Task: estimate the ML-r2SCAN meta-GGA result for orthorhombic Rb2Zn2ThSe3O2 (Cmcm).
Answer: G-modulus 19.6 GPa